Estimates, from a fitted model

# ML-estimated elastic stiffness constant C44 [GPa]; ML-estimated enthalpy of formation ΔH_f [eV/at.]; ML-estimated thermal conductivity [W/(m K)]
Pr4CoCd [F-43m] = 19, -0.21, 0.68
Tb2Te3As4 = 39, -1.0, 1.5
TiFeClZrO6 = 30, -2.5, 3.2
Si2Ru = 120, -0.50, 17
Eu-Os compound EuOs = 31, -0.03, 11
iron manganese oxide Fe2.7168Mn0.1132O4 = 77, -1.7, 9
Cu-Pd compound CuPd12 = 80, -0.02, 68
scandium(III) bromide (ScBr3) = 6.5, -2.0, 1.7
Zn-Ni-Sn compound ZnNi2Sn = 80, -0.29, 50
Ni-Sn compound Ni2Sn = 46, -0.23, 30
RbIF4 = 6.8, -2.0, 0.69
Mn-Cu compound MnCu7 = 79, 0.02, 75
KCsH2 = 6.4, -0.29, 1.9
calcium ytterbium sulfide CaYbS3 = 27, -2.1, 1.9
Ag-Zn compound Ag0.96Zn0.04 = 44, 0.00, 280
Mo3Sb5.79Te1.21 = 72, -0.16, 3.8
ruthenium antimonide RuSb3 [Fm-3m] = 50, -0.24, 4.6
Os-Co compound Os0.92Co0.08 = 260, 0.00, 66
Rb2Ge2Sr2O7 = 25, -2.5, 1.4
Ti-V compound Ti0.35V0.65 [Im-3m] = 33, -0.03, 16
NiV = 120, -0.13, 37
silver telluride Ag0.18Te0.82 = 16, -0.02, 7.4
Ni-Pt compound Ni0.64Pt0.36 = 110, -0.09, 90
CaK2SiF8 = 19, -3.6, 1.6
cesium barium chloride CsBaCl3 = 7.1, -2.7, 0.8
Al6Be2Ba3K4O16 = 42, -3.1, 1.9
hafnium bromide HfBr = 23, -1.2, 3.1
Ti-Al compound Ti1.24Al0.76 = 70, -0.36, 7.3
sodium gallium iodide NaGaI4 = 5.9, -0.9, 0.60
Sr-Os compound SrOs2 [Fd-3m] = 51, 0.15, 11
Yb(HSe)3 = 12, -0.75, 1.6
LaSe3H3 = 16, -0.9, 1.5